amorphous antimony-tellurium-selenium (16 at.% Sb, 35 at.% Te and 49 at.% Se)
functional: ML-HSE06
remark: a learned potential made the glass
estimated electronic gap not counting tail states: 1.4 eV

amorphous arsenic-tellurium-selenium (26 at.% As, 59 at.% Te and 15 at.% Se)
functional: ML-r2SCAN+D3
remark: a learned potential made the glass
estimated electronic gap not counting tail states: 1.0 eV

amorphous Mg61Sb39 oxynitride with 16% N
functional: ML-r²SCAN
remark: a learned potential made the glass
estimated electronic band gap taking tail states into account: 2.5 eV

a-Si20.3Sr12.9Ta5.8O47N14
functional: ML-r²SCAN
remark: a learned potential made the glass
estimated electronic band gap taking tail states into account: 3.1 eV

a-Ba21.5Si19O59.5
functional: ML-r²SCAN
remark: a learned potential made the glass
estimated electronic band gap taking tail states into account: 4.0 eV

amorphous Ga39Ti32Sr29 oxide
functional: ML-r²SCAN
remark: a learned potential made the glass
estimated electronic band gap taking tail states into account: 3.5 eV

amorphous gallium-antimony-selenium (9 at.% Ga, 23 at.% Sb and 68 at.% Se)
functional: ML-r2SCAN+D3
remark: a learned potential made the glass
estimated electronic gap not counting tail states: 1.1 eV

a-Si24Sc9.6Sr6.4O42N18
functional: ML-HSE06
remark: a learned potential made the glass
estimated electronic band gap taking tail states into account: 4.3 eV

amorphous Si64Y32Ti4 oxynitride with 23% N
functional: ML-HSE06
remark: a learned potential made the glass
estimated electronic band gap taking tail states into account: 3.9 eV

amorphous Si50Mg37Ti13 oxynitride with 9% N
functional: ML-HSE06
remark: a learned potential made the glass
estimated electronic band gap taking tail states into account: 3.9 eV

amorphous arsenic-antimony-sulfur (33 at.% As, 8 at.% Sb and 59 at.% S)
functional: ML-HSE06
remark: a learned potential made the glass
estimated electronic gap not counting tail states: 2.6 eV

amorphous Sb91Y7Al2 oxynitride with 7% N
functional: ML-HSE06
remark: a learned potential made the glass
estimated electronic band gap taking tail states into account: 3.0 eV

a-Si20.6La12.8Ti2.1O64.5
functional: ML-HSE06
remark: a learned potential made the glass
estimated electronic band gap taking tail states into account: 5.2 eV

amorphous Si58Al24Y18 oxynitride with 36% N
functional: ML-r²SCAN
remark: a learned potential made the glass
estimated electronic band gap taking tail states into account: 3.5 eV

amorphous Ga21S7Te41Se31
functional: ML-HSE06
remark: a learned potential made the glass
estimated electronic gap not counting tail states: 1.5 eV

amorphous silicon-tellurium (24 at.% Si and 76 at.% Te)
functional: ML-HSE06
remark: a learned potential made the glass
estimated electronic gap not counting tail states: 1.6 eV